Machine-learning estimates, not calculations

Formula  Theory  Work of separation [J/m²]
orthorhombic CoB(210) with an orthorhombic SrRuO₃(010) overlayer  ML-estimated r²SCAN+rVV10  2.54